Estimates, from a fitted model

For each compound: ML-estimated band gap [eV]; ML-estimated highest phonon frequency [cm-1]; ML-estimated melting point T_m [K]
Mg₀.₇Zn₀.₃Te is 3.0 272 1400
Ba₀.₀₄Sr₁.₉₆RhF₈ is 2.3 615 1100
As₀.₆P₁.₄Pd is 0.51 436 1200
Nd₃Bi(PO₄)₃ is 4.3 1025 1600
Ba2Zn0.2B2S4.888Se0.312 is 3.3 992 1200
KGaS₂ is 3.7 394 1200
Mg₂Ge₀.₁C₀.₉ is 1.4 460 1700
CuBi₀.₄Sb₀.₆S₂ is 1.2 337 870
Li2CoBr4 is 3.5 313 710
NaIn2AgSnS6 is 2.0 366 1100
Nd2Fe2S2O3 is 1.7 535 1900
FeSi₄N₄ is 2.4 868 1800
SbC₃Se₃NF₁₁ is 3.6 1683 350
Sn0.92Ge0.08Se is 0.8 187 950
AgCu₃GeSe₄ is 1.1 273 1000
Tl₂Cu(CrO₄)₂ is 1.7 892 1200